Estimated by a model fitted to DFT

ML-r²SCAN+rVV10 gives the hexagonal NbN(101̄2)/tetragonal Cu₂ZnSiTe₄(110) interface (remark: this method failed a lab check: work of separation) a separation work of 2.67 J/m2.
ML-r²SCAN+rVV10 predicts that a film of Zn(0001) on PbWO₄(101) (remark: this method failed a lab check: a work of adhesion's change between two substrates) has an ideal work of separation (W_sep) of 0.45 J/m2.
ML-r²SCAN+rVV10 predicts that the orthorhombic ScGe₂(010)/kesterite Cu₂ZnSnS₄(001) interface (remark: this method failed a lab check: work of separation) has a separation work of 2.21 J/m2.
ML-r²SCAN+rVV10 predicts that the B2 PrMg(100)/δ-NbN(100) interface has a separation work of 2.07 J/m2.